Predictions of a model fitted to DFT for known or invented materials:

At the ML-DFT-r2SCAN level, K4NaTa5O15 (Pmm2) (remark: without LO-TO splitting) shows an ω_max(Γ) of 897 1/cm.
According to ML-r2SCAN+U, Al9FeO12(BO3)2 (P1) (remark: without LO-TO splitting) has an ω_max(Γ) of 1383 1/cm.
At the ML-DFT-r2SCAN level, Sr2CuO2IBr (I4mm) (remark: without LO-TO splitting) shows an ω_max(Γ) of 489 1/cm.
At the ML-r2SCAN+U level, Sr2CoMoO6 (Fm-3m, #225) (remark: without LO-TO splitting) shows an ω_max(Γ) of 824 1/cm.